Estimates for ideal, clean interfaces

Calculations on Fm-3m NbN(100) covered by I4_1/amd Sn(100) with ML-estimated r2SCAN+rVV10 yield a W_sep of 1.17 J/m^2.

Calculations on I4/mmm NbPd3(101) covered by P6_3/mmc Co(10-11) with ML-estimated r2SCAN+rVV10 yield a W_sep of 4.88 J/m^2.

With ML-estimated r2SCAN+rVV10, we obtain for P4/nmm InBi(001) covered by Fm-3m Al(111) a W_sep of 0.7 J/m^2.

With ML-estimated r2SCAN+rVV10, we obtain for I4/mcm CuAl2(211) covered by Cmcm VB(010) a W_sep of 4.09 J/m^2.

With ML-estimated r2SCAN+rVV10, we obtain for Fm-3m ThGe(100) covered by P4/nmm HfSiS(001) a W_sep of 0.74 J/m^2.

Calculations on P63/mmc Cr2AlC(0001) on Pnma TlAgTe(001) with ML-estimated r2SCAN+rVV10 (remark: this method failed a lab check: work of separation) yield a W_sep of 2.22 J/m^2.

Calculations on P6_3/mcm Y5Ge3(10-10) covered by P4/mmm FeNi(100) with ML-estimated r2SCAN+rVV10 yield a W_sep of 3.42 J/m^2.

With ML-estimated r2SCAN+rVV10, we obtain for I4/mmm MoSi2(001) covered by Pbcn Mo2C(111) a W_sep of 4.1 J/m^2.

Calculations on P4/nmm BaZrN2(001) covered by Pa-3 RuS2(100) with ML-estimated r2SCAN+rVV10 yield a W_sep of 1 J/m^2.

Calculations on P6_3mc GaN(11-20) covered by P-42_1c Pd4S(100) with ML-estimated r2SCAN+rVV10 (remark: this method failed a lab check: work of separation) yield a W_sep of 2.41 J/m^2.

Calculations on P2_12_12_1 BaSiO3(001) covered by I4_1/amd TaBO4(110) with ML-estimated r2SCAN+rVV10 yield a W_sep of 0.88 J/m^2.

Calculations on Fd-3m ZrMo2(111) on R-3c Ni3C(10-14) with ML-estimated r2SCAN+rVV10 yield a W_sep of 5.04 J/m^2.

With ML-estimated r2SCAN+rVV10, we obtain for P-4m2 InGaSb2(112) [zincblende (110)] covered by P2/c ScNbO4(110) a W_sep of 0.4 J/m^2.

With ML-estimated r2SCAN+rVV10, we obtain for CoSi2(111) (fluorite structure) with a Be(0001) overlayer (remark: this method has passed no lab check, and failed one on pairs that react) a W_sep of 2.55 J/m^2.

With ML-estimated r2SCAN+rVV10, we obtain for P6_3/mmc Mg(10-11) covered by P6_3mc Ru7B3(10-10) a W_sep of 3.43 J/m^2.

With ML-estimated r2SCAN+rVV10, we obtain for I41/amd ScVO4(100) on P3121 BiPO4(0001) a W_sep of 0.86 J/m^2.

With ML-estimated r2SCAN+rVV10, we obtain for Pnnm Zr2Se(110) covered by Pm-3m Ni3Si(110) a W_sep of 4.14 J/m^2.

With ML-estimated r2SCAN+rVV10, we obtain for P6/mmm ThNi2(10-10) on I4/m Nb5Se4(100) a W_sep of 1.61 J/m^2.

Calculations on R-3m B6P(10-11) covered by Fm-3m LaSe(100) with ML-estimated r2SCAN+rVV10 (remark: this method failed a lab check: work of separation) yield a W_sep of 2.17 J/m^2.

Calculations on P2/c GdTaO4(001) on F-43m ZnS(100) with ML-estimated r2SCAN+rVV10 yield a W_sep of 1.31 J/m^2.

With ML-estimated r2SCAN+rVV10, we obtain for P-31m Li2ZrF6(10-11) covered by Pmn2_1 Cu3AsS4(010) a W_sep of 0.29 J/m^2.

Calculations on P6_3/mmc Al5C3N(0001) covered by I4/mcm Ta2B(101) with ML-estimated r2SCAN+rVV10 (remark: this method failed a lab check: work of separation) yield a W_sep of 2.7 J/m^2.

With ML-estimated r2SCAN+rVV10, we obtain for I41/amd YSi2(001) on P6/mmm LaZn5(0001) a W_sep of 2.37 J/m^2.

With ML-estimated r2SCAN+rVV10, we obtain for Ta-terminated TaN(0001) (tungsten carbide structure) with an Ir(111) overlayer (remark: this method has passed no lab check, and failed one on pairs that react) a W_sep of 6.52 J/m^2.

Calculations on P-3m1 Cs2PtC2(11-20) covered by Pm-3m NdHg(111) with ML-estimated r2SCAN+rVV10 (remark: this method failed a lab check: work of separation) yield a W_sep of 1.06 J/m^2.

Calculations on R-3m Bi(01-12) covered by P6/mmm TaB2(10-11) with ML-estimated r2SCAN+rVV10 yield a W_sep of 1.3 J/m^2.

Calculations on ScPO4(100) (zircon structure) with a Re(0001) overlayer with ML-estimated r2SCAN+rVV10 (remark: this method failed a lab check: a work of adhesion's change between two substrates) yield a W_sep of 0.81 J/m^2.

With ML-estimated r2SCAN+rVV10, we obtain for Fm-3m NiSi2(111) covered by Fm-3m Ir(111) a W_sep of 4.38 J/m^2.

With ML-estimated r2SCAN+rVV10, we obtain for P6/mmm NdGa2(10-12) covered by Fm-3m Cu(110) a W_sep of 2.63 J/m^2.

Calculations on I4/mmm Ba2HfS4(001) covered by Cmcm BaPd(010) with ML-estimated r2SCAN+rVV10 (remark: this method failed a lab check: work of separation) yield a W_sep of 0.6 J/m^2.

Calculations on P-6m2 WC(11-20) covered by Pnma Pt3Ge2(100) with ML-estimated r2SCAN+rVV10 yield a W_sep of 3.81 J/m^2.

Calculations on F-43m BN(100) covered by Pm-3m VRh3(100) with ML-estimated r2SCAN+rVV10 (remark: this method failed a lab check: work of separation) yield a W_sep of 4.42 J/m^2.